# Approximate values from a learned model for possibly hypothetical materials

We ran ML-r2SCAN+rVV10 on monoclinic ordered GaAs0.8P0.2 [P21, monoclinic] and found that its estimated smallest valence-to-conduction band separation at the same k-point is 1.27 eV.
When orthorhombic Ba2CuZnV2 [Ibam, orthorhombic] is calculated with ML-r2SCAN, the ρλ along the worst axis is 90 ×10⁻¹⁶ Ω m².
When cubic YTi2Cu20 [Fd-3m, cubic] is calculated with ML-r2SCAN, the ⟨ε2^inter⟩ (800–2500 nm) is 56.8.
When tetragonal AgInGeS4 [I-4, tetragonal] is calculated with ML-r2SCAN+rVV10 and r2SCAN, the maximum longitudinal piezoelectric voltage coefficient is 89 mV m/N.
We ran ML-r2SCAN on tetragonal ordered Zn0.5Mg0.5Se [P-4m2, tetragonal] and found that its largest squared thickness coupling factor is 0.39 %.
When Rb2Te2O5 [P21/c] is calculated with ML-r2SCAN, the magnetic moment per atom is 0.000 μ_B/atom.
When orthorhombic Cu8Cd4Sn3VTe8Se8 [Imm2, orthorhombic] is calculated with ML-r2SCAN+rVV10, the highest magnetic moment on any atom is 1.82 μB.
We ran ML-HSE06 + SOC on AlAs/InAsSb (25% Sb), coherently strained to (001)-oriented GaSb and found that its estimated bandgap of AlAs is 1.06 eV.
We ran ML-r2SCAN on a neutral Th vacancy in CeTh2TiO8 [P1] (Th-rich) and found that its defect formation energy (no ionic relaxation) is 18.4 eV.
When C3H14O5N [Cc] is calculated with ML-r2SCAN+rVV10, the C12 is 17 GPa.
When tetragonal ordered Zn0.5Hg0.5Se [P-42m, tetragonal] is calculated with ML-r2SCAN shifted to the HSE06 gap, the maximum theoretical PV efficiency for a 0.5-micrometer-thick absorber (direct absorption only) is 29.4 %.
We ran ML-r2SCAN on hexagonal Sc3CuSnS7 [P63, hexagonal] and found that its maximum longitudinal piezoelectric stress coefficient is 0.68 C/m².
When monoclinic Na3YI2Br4 [P21/c, monoclinic] is calculated with ML-r2SCAN shifted to the HSE06 gap, the maximum theoretical PV efficiency for a 0.5-micrometer-thick absorber (direct absorption only) is 0.0 %.
When cubic Tl5V3O12 [Ia-3d, cubic] is calculated with ML-r2SCAN+U, the energy advantage of parallel spin alignment over the best alternative arrangement is -3 meV per magnetic atom.
When monoclinic NpCu2ScTe2S2 [P21/m, monoclinic] is calculated with ML-HSE06, the estimated smallest valence-to-conduction band separation at the same k-point is 1.02 eV.
We ran ML-r2SCAN on hexagonal LaMg9In15Pt7Rh6 [P-62m, hexagonal] and found that its small-sphere absorption in water over the 400–700 nm range is 19.8 μm²/μm³.